1. Ca3Sb2O2(PO4)4(010) surface [P-1, #2], from the bulk band edges: ML-HSE electron affinity (EA) 3.7 eV
2. Li3Ca2PaSe6 [C2/m]: ML-r2SCAN shifted to the HSE06 gap limiting efficiency of a 0.5-micrometre-thick solar cell based on the direct absorption spectrum 4 %